Machine-learning estimates, not calculations

I4/mcm Mo5Si3(101) on I4/m Ti5Se4(100) | estimated r²SCAN+rVV10 | work of separation: 1.7 J m-2